| crystal | symmetry | system | method | remark | result |
|---|---|---|---|---|---|
| Ni(111) bonded to NaCl(001) (rock salt type) | - | - | ML-r2SCAN+rVV10 | this method failed a lab check | interface separation energy 0.47 J/m2 |
| a-ZrO2 with a crystalline W3Au overlayer | - | - | ML-r²SCAN | a learned potential made the glass; this method failed a lab check | effective gate work function φ_m,eff 4.13 eV |
| Cr2GeO4 | Fddd | Cr and Ge on each other's sites, charge: 0 | ML-r2SCAN+U | - | E_f (close antisite pair) 3.04 eV |
| tetragonal Ni2Sn | P4/nmm, tetragonal | (001) facet | ML-r²SCAN | - | surface energy per unit area 0.97 J/m2 |
| cubic UIr2Zn20 | Fd-3m, cubic | (210) facet | ML-r²SCAN | - | vacuum work function 4.13 eV |
| trigonal SrCuRhS3 | P-31m, trigonal | (0001) facet | ML-r²SCAN | - | surface energy per unit area 0.61 J/m2 |
| RhGa/Si(110) interface | - | - | ML-r2SCAN with HSE06 band edges | this method failed a lab check | n-type Schottky barrier 0.62 eV |
| triclinic Sr6CaCu2PtO11 | P-1, triclinic | Ca/Sr site exchange, charge: 0 | ML-r²SCAN | - | E_f (close antisite pair) 0.15 eV |